These calculated values have been blurred a little, so none is exact.

Note on an Al-on-Si substitution next to the H interstitial in ZrSiO4 (zirconium orthosilicate) (No. 141): trap level E_t − E_v (0/2-) with approximate r²SCAN is about 4.24 eV.
For a C-on-O substitution next to the Li interstitial in monoclinic hafnium dioxide (No. 14), approximate r²SCAN gives the trap level E_t − E_v (+/0) as about 1.55 eV.
In approximate r²SCAN, the partition energy E_part (in In0.25Ga0.75N − in GaN) associated with the In0.25Ga0.75N/GaN(0001) heterojunction with an interfacial Cu interstitial (2.85 x 10^14 cm^-2) is about -0.31 eV.
In this work, the binding energy of the complex (C_O•••• + La_Zr′ -> (C_O-La_Zr)•••, energy released on pairing) for a C-on-O substitution next to a La-on-Zr substitution in monoclinic zirconium oxide (No. 14) (remark: the host may rearrange around C_O(+4)) at the approximate r²SCAN level is about 1.56 eV.
For the interface of SrSnO3 with SrZrO3 on LaScO3(001), the valence band offset ΔE_v (positive if lower in SrZrO3) expected from approximate dielectric-dependent hybrid + SOC is about -0.04 eV.
The approximate r²SCAN functional places the 3D migration energy barrier E_m for diffusion of B-site Ge via B vacancies in BAs (boron monoarsenide) (No. 216, zinc-blende, -2 charge state) at 3.8 eV.
We consider MoSTe/InSe bilayer (remark: this method failed a lab check: barrier for holes), for which the approximate r2SCAN+rVV10 with HSE06 band edges valence band offset ΔE_v (positive if lower in MoSTe) is about -1.45 eV.
Q: What is the approximate r²SCAN upper-bound migration barrier for 3D percolation for diffusion of interstitial Li in GeO2 (germanium oxide) (No. 136, rutile, +1 charge state)? A: 2.3 eV.
The approximate r2SCAN+rVV10 with HSE06 band edges number for the conduction band offset ΔE_c (positive if lower in CdCN2) of CaZn2As2(0001)/CdCN2(01-12) is about -0.4 eV.
Density functional theory with approximate HSE06 puts the trap depth E_c − E_t (-/2-) for C on O's site next to Ga on Si's site in α-quartz SiO2 (P3221) (remark: C_O–Ga_Si can rearrange into a lower defect) at 2.20 eV.
